Machine-learning estimates, not calculations

Q: What does ML-r²SCAN+rVV10 give for Fd-3m HfW2(100) on P63mc PbI2(0001) (remark: this method failed a lab check: work of separation)?
A: The ideal work of separation is 1.19 J/m².

Q: What does ML-r²SCAN+rVV10 give for the Fm-3m Co(100)/I4₁/amd YSi₂(001) interface?
A: The ideal work of separation is 3.84 J/m².

Task: estimate the ML-r²SCAN+rVV10 result for the R-3c LaAlO₃(10-14)/Pnma GeSe(001) interface.
Answer: ideal work of separation 0.74 J/m²

Q: What does ML-r²SCAN+rVV10 give for P63/mmc Pr(0001) on Pm-3m YZn(110)?
A: The ideal work of separation is 1.94 J/m².